Estimated by a model fitted to DFT

compound & method & remark & ideal work of separation [J m⁻²] \\
\hline
tetragonal TiAl3(112)/tetragonal MoO2(101) & ML-r2SCAN+rVV10 & - & 2.9 \\
monoclinic Cu2GeS3(010)/hexagonal BN(0001) & ML-r2SCAN+rVV10 & - & 0.3 \\
cubic ZrRu(110)/cubic ScSb(100) & ML-r2SCAN+rVV10 & - & 2.4 \\
rutile IrO2(110)/antiperovskite Na3OCl(100) & ML-r2SCAN+rVV10 & this method failed a lab check: work of separation & 1.8 \\
hexagonal LiPd(10-10)/orthorhombic InSbS3(001) & ML-r2SCAN+rVV10 & this method failed a lab check: work of separation & 1.5 \\
B2 HoMg(110)/cubic ScPtSb(110) & ML-r2SCAN+rVV10 & this method failed a lab check: work of separation & 2.4 \\
SiC(10−10) (4H type)–AgMg(110) interface & ML-r2SCAN+rVV10 & this method failed its lab check & 2.3 \\
I4/mmm NbPd3(001) on P42/mnm TaO2(110) & ML-r2SCAN+rVV10 & - & 2.6 \\